compound & symmetry & system & theory & remark & result \\
\hline
W5Si3 on AlGaN2(10-10) & - & - & ML-r2SCAN with HSE06 band edges & this method failed a lab check & electron barrier 1.46 eV \\
Y2PaRu2 & C2/c & - & ML-r2SCAN & - & bulk modulus 93 GPa \\
Ru & I-43m & dilute-limit Ti incorporation & ML-r2SCAN & - & heat of solution from its element -1.36 eV \\
MgCo2B2 (111) & Fddd & - & ML-r2SCAN & - & adsorption energy of F by r2SCAN -2.00 eV \\
La3BiSe6 & R-3 & - & ML-r2SCAN & - & estimated band gap 2.39 eV \\
VMoCu4 & Pmmm & - & ML-r2SCAN & - & estimated band gap 0.00 eV \\
interface between AuAl and amorphous hafnium oxide & - & - & ML-r2SCAN & a learned potential made the glass; this method failed a lab check & effective work function 3.66 eV \\
CrTi4S8 & C2/m & Cr and Ti on each other's sites, charge: 0 & ML-r2SCAN & - & energy to exchange two nearby atoms 0.20 eV \\